Machine-learning estimates, not calculations

## Zr2InN(0001) [P6_3/mmc]/Re(10-11) [P6_3/mmc]
ML-predicted r2SCAN+rVV10 results
interfacial work of separation: 5.2 J/m^2

## Pm-3m SrZrO3(110) on I-42d AgInS2(110)
ML-predicted r2SCAN+rVV10 results
interfacial work of separation: 1.1 J/m^2

## Fm-3m Au(110) on Fm-3m VN(100)
ML-predicted r2SCAN+rVV10 results
interfacial work of separation: 1.5 J/m^2

## I41/amd ScVO4(100) on I41/amd TbPO4(110)
ML-predicted r2SCAN+rVV10 results
interfacial work of separation: 1 J/m^2

## MoN(10-11) [P6_3mc]/NdPt2(110) [Fd-3m]
ML-predicted r2SCAN+rVV10 results
interfacial work of separation: 3.2 J/m^2

## Fm-3m Cu(100) on Fddd TiSi2(010)
ML-predicted r2SCAN+rVV10 results
interfacial work of separation: 2.9 J/m^2

## Fe3Al(100) [Fm-3m]/InGaP2(001) [P-4m2] [zincblende (100)]
ML-predicted r2SCAN+rVV10 results
remark: this method failed a lab check: work of separation
interfacial work of separation: 3.1 J/m^2

## RuAl(100) [Pm-3m]/V3Si(100) [Pm-3n]
ML-predicted r2SCAN+rVV10 results
interfacial work of separation: 6.1 J/m^2

## AgTcO4(001) [I4_1/a]/K2Se3(010) [Cmc2_1]
ML-predicted r2SCAN+rVV10 results
interfacial work of separation: 0.6 J/m^2

## AlF3(01-12) [R-3c]/NdScO3(001) [Pnma]
ML-predicted r2SCAN+rVV10 results
interfacial work of separation: 1.3 J/m^2

## CuAl2(101) [I4/mcm]/TiRu(100) [Pm-3m]
ML-predicted r2SCAN+rVV10 results
interfacial work of separation: 4.8 J/m^2

## Na(110) [Im-3m]/PbZrO3(100) [Pbam]
ML-predicted r2SCAN+rVV10 results
remark: this method failed a lab check: work of separation
interfacial work of separation: 1 J/m^2

## P63/mmc Co(10-10) on Fddd TiSi2(010)
ML-predicted r2SCAN+rVV10 results
interfacial work of separation: 4.2 J/m^2

## LaRhO3(001) [Pnma]/BaMgF4(010) [Cmc2_1]
ML-predicted r2SCAN+rVV10 results
interfacial work of separation: 1 J/m^2

## BaF2(111) [Fm-3m]/BeSe(100) [F-43m]
ML-predicted r2SCAN+rVV10 results
interfacial work of separation: 0.9 J/m^2

## Pb(001) in contact with brookite-structured TiO2(110)
ML-predicted r2SCAN+rVV10 results
remark: this method failed a lab check: a work of adhesion's change between two substrates
interfacial work of separation: 0.4 J/m^2

## ZrS(001) [P4/nmm]/Pm(0001) [P6_3/mmc]
ML-predicted r2SCAN+rVV10 results
interfacial work of separation: 1.7 J/m^2

## Nb3Au(100) [Pm-3n]/YNi2(100) [Fd-3m]
ML-predicted r2SCAN+rVV10 results
interfacial work of separation: 4.2 J/m^2

## Ta2O5(100) [C2/c]/FeP2(010) [Pnnm]
ML-predicted r2SCAN+rVV10 results
interfacial work of separation: 1.4 J/m^2

## NiSi2(110) [Fm-3m]/YAlO3(001) [Pnma]
ML-predicted r2SCAN+rVV10 results
remark: this method failed a lab check: work of separation
interfacial work of separation: 1.3 J/m^2

## I4/mcm BaTe2(101) on Pnma MoO3(100)
ML-predicted r2SCAN+rVV10 results
interfacial work of separation: 0.6 J/m^2

## NbPd3(101) [I4/mmm]/BeAl2O4(100) [Pnma]
ML-predicted r2SCAN+rVV10 results
remark: this method failed a lab check: work of separation
interfacial work of separation: 2.9 J/m^2

## Co2MnSn(100) [Fm-3m]/InAs(100) [F-43m]
ML-predicted r2SCAN+rVV10 results
remark: this method failed a lab check: work of separation
interfacial work of separation: 2.9 J/m^2

## CoAl2O4(111) [Fd-3m]/K3P(10-10) [P6_3/mmc]
ML-predicted r2SCAN+rVV10 results
interfacial work of separation: 1.4 J/m^2

## RuAs2(010) [Pnnm]/SrCN2(01-12) [R-3m]
ML-predicted r2SCAN+rVV10 results
interfacial work of separation: 0.6 J/m^2

## Cu2GeTe3(101) [Imm2]/C(110) [Fd-3m]
ML-predicted r2SCAN+rVV10 results
remark: this method failed a lab check: work of separation
interfacial work of separation: 2.3 J/m^2

## RuAl(111) [Pm-3m]/PaN(100) [Fm-3m]
ML-predicted r2SCAN+rVV10 results
interfacial work of separation: 4.7 J/m^2

## Fm-3m NbC(100) on Pm-3m ScPt3(110)
ML-predicted r2SCAN+rVV10 results
interfacial work of separation: 3.1 J/m^2

## Sr2Ge(100) [Pnma]/AlF3(01-12) [R-3c]
ML-predicted r2SCAN+rVV10 results
interfacial work of separation: 0.7 J/m^2

## Fm-3m MgS(100) on Cmc21 Ca3Ti2O7(100)
ML-predicted r2SCAN+rVV10 results
interfacial work of separation: 1.6 J/m^2

## Pm-3m TmTl(111) on I41/amd Sn(101)
ML-predicted r2SCAN+rVV10 results
interfacial work of separation: 1.9 J/m^2

## P63/mmc Mg(10-10) on P42/mnm SnO2(110)
ML-predicted r2SCAN+rVV10 results
remark: this method failed a lab check: work of separation
interfacial work of separation: 2.3 J/m^2